Formula; Symmetry; Case; Method; Remark; Result
S20H14Cl6Hg3N4; No. 2; -; ML-r²SCAN with spin–orbit coupling; -; SOC-corrected r2SCAN band gap 2.81 eV
NaNiAs; No. 129; -; ML-r2SCAN; -; average interband contribution to Im(ε) in the 800–2500 nm range 13.7
KLa4NaO8; No. 65; -; ML-r²SCAN with spin–orbit coupling; -; valence-band spin-splitting coefficient α 0.0000 eV Å
RbNaSnF6; No. 163; -; ML-r2SCAN; -; atomisation energy per atom including spin-orbit effects 4.08 eV/atom
glassy Te0.36Se0.24Sb0.23Ta0.17; -; -; ML-r²SCAN+rVV10; a learned potential made the glass; ⟨CN⟩ 3.6
LaMg2CuAu4; No. 166; -; ML-r2SCAN; -; −ε′/ε″ (633 nm) 0.65
SnBi4O8; No. 216; Va(O)^{0} defect, O-rich; ML-r²SCAN+rVV10; -; ΔM_tot 0.00 μ_B
Mg3Sr4; No. 139; -; ML-r2SCAN; -; ρ 2.46 g/cm³
MnIr(110) [P4/mmm] on a Ti2AlC(0001) [P63/mmc] substrate; -; -; ML-r²SCAN+rVV10; -; Φ(MnIr) − Φ(Ti2AlC) 0.06 eV
BaMnVF6; No. 102; -; ML-r²SCAN+U; -; log-log slope of magnetic moment versus volume 0.03
La3Se2Cl5; No. 62; -; ML-r2SCAN; -; zero-point vibrational energy (ZPVE) 26.1 meV per atom
MnSb2F12; No. 2; -; ML-r²SCAN+rVV10 and r²SCAN; -; effective longitudinal optical phonon frequency 42.0 meV
ZrF4; I-43m; -; ML-r²SCAN+rVV10; -; highest zone-centre LO frequency 654 cm^-1
C3H11Br6O3AsS2; No. 2; -; ML-HSE06; -; predicted smallest direct gap 3.35 eV
RuTi2Si2; No. 127; -; ML-r2SCAN; -; bulk modulus of elasticity 185 GPa
MgRu2Ga3; No. 123; -; ML-r2SCAN; -; visible transmittance T_vis at a film thickness of 10 nm 26.3 %